Wherever a method is named below, the value is a machine-learned estimate of what it would give, not a calculation or measurement. Some random noise has been added.

Evaluating the relaxed separation work for Al-terminated Ti2AlN(0001) coated with Ag(001), with sulfur at 0.18 monolayer coverage at the boundary (remark: this method has passed no lab check, and failed one on pairs that react) with ML-r²SCAN+rVV10 gives 1.51 J/m2.
Entry for a complex of a single chlorine adatom and silver on the Mo sublattice at nearest-neighbour separation in single-layer MoSe2 (remark: all defects neutral): ML-HSE06 defect-defect binding energy = 1.8 eV.
We report the ML-HSE06 binding energy (positive if they attract) (between neutral defects) for Be on Al's site next to S on As's site in zinc-blende AlAs (F-43m) as 2.33 eV.
The bulk-to-interface segregation energy that ML-r2SCAN assigns to an extra titanium atom between lattice sites at the plane of contact between Rh and Si(100) (remark: an idealized interface) is -2.9 eV.
